Neural-network predictions for real and hypothetical materials

When amorphous As37Ge22Se41 is calculated with ML-r²SCAN+rVV10 (remark: a learned potential made the glass), the Young modulus is 22.2 GPa.
When glassy Zn0.62Ga0.33B0.05O1.19 is calculated with ML-r²SCAN+rVV10 (remark: a learned potential made the glass), the formation energy is -1.77 eV/atom.
We ran ML-HSE06 on Br on Sb's site in DyPtSb (space group F-43m) (remark: further charges may be stable; 4f levels left out) and found that its charge-state transition level (+/0) referenced to the VBM is 0.61 eV.
We ran ML-HSE06 with spin–orbit coupling on the GaAs1−xSbx (x = 0.4375)/In0.1875Ga0.8125As0.875Sb0.125 heterojunction, strained to Zn0.875Cd0.125Se (001) (remark: this method failed a lab check) and found that its conduction-band offset (In0.1875Ga0.8125As0.875Sb0.125 minus GaAs0.5625Sb0.4375) is -0.33 eV.